According to ML-r²SCAN+rVV10 shifted to the HSE06 gap, Sr2Ga2O5 (space group Pbam, No. 55) has a birefringence at 589 nm of 0.03.

At the ML-r²SCAN+rVV10 shifted to the HSE06 gap level, Ag3SCl (space group Cm, No. 8) shows a birefringence at 589 nm of 0.24.